Output of a DFT surrogate for materials that may not exist.

[ML-hybrid DFT (HSE06)] Na2NiSi5O12 (space group P2/c), Na-on-Ni antisite defect (remark: further charges may be stable): charge-state transition level (0/1−) referenced to the VBM = 0.84 eV
[ML-PBE0] Al2O3 (space group R-3c), Be-on-Al substitution (remark: further charges may be stable): charge-state transition level (0/1−) referenced to the VBM = 1.69 eV
[ML-r2SCAN+rVV10 with HSE06 band edges] CuGaAl2As2S2 (space group P-4m2), S monovacancy (remark: further charges may be stable): charge-state transition level (0/1−) referenced to the VBM = 1.08 eV
[ML-r2SCAN with HSE06 band edges] Ag3In2GaSe6 (space group C2), Ag monovacancy (remark: further charges may be stable): charge-state transition level (0/1−) referenced to the VBM = 0.04 eV
[ML-DD-RSH-CAM] BiGa2As3 (space group Cc), Mg-on-Bi substitution (remark: further charges may be stable): charge-state transition level (0/1−) referenced to the VBM = 0.00 eV
[ML-hybrid DFT (HSE06)] BaSbO2Cl (space group Cmcm), N on O's site (remark: further charges may be stable): charge-state transition level (0/1−) referenced to the VBM = 1.37 eV
[ML-hybrid DFT (HSE06)] PtGe2Se6 (space group C2/m), Pt vacancy (remark: further charges may be stable): charge-state transition level (0/1−) referenced to the VBM = 0.74 eV
[ML-hybrid DFT (HSE06)] Na4Hf2Te3S3 (space group P-1), Te monovacancy (remark: further charges may be stable): charge-state transition level (0/1−) referenced to the VBM = 1.78 eV
[ML-DD-RSH-CAM] TlYGeSe3 (space group P2_1/m), Ge monovacancy (remark: further charges may be stable): charge-state transition level (0/1−) referenced to the VBM = 0.02 eV
[ML-r2SCAN with HSE06 band edges] KAsF6 (space group R-3m), O-on-F substitution (remark: further charges may be stable): charge-state transition level (0/1−) referenced to the VBM = 4.83 eV
[ML-r2SCAN with HSE06 band edges] Be5Te3Se2 (space group I-4m2), Rh on Be's site (remark: further charges may be stable): charge-state transition level (0/1−) referenced to the VBM = 1.44 eV
[ML-r2SCAN with HSE06 band edges] SrAu2SiS4 (space group Cc), Au-on-S antisite defect (remark: further charges may be stable): charge-state transition level (0/1−) referenced to the VBM = 0.99 eV
[ML-r2SCAN with HSE06 band edges] ZnMo2O7 (space group P2_1), Cr-on-Zn substitution (remark: further charges may be stable): charge-state transition level (0/1−) referenced to the VBM = 4.39 eV
[ML-r2SCAN with HSE06 band edges] YSc2N3 (space group P-3m1), C-on-N substitution (remark: further charges may be stable): charge-state transition level (0/1−) referenced to the VBM = 0.44 eV
[ML-hybrid DFT (HSE06)] ZnZrN2 (space group P3m1), Ru-on-Zn substitution (remark: further charges may be stable): charge-state transition level (0/1−) referenced to the VBM = 2.22 eV
[ML-hybrid DFT (HSE06)] AgGaGeS4 (space group I-4), N-on-S substitution (remark: further charges may be stable): charge-state transition level (0/1−) referenced to the VBM = 0.98 eV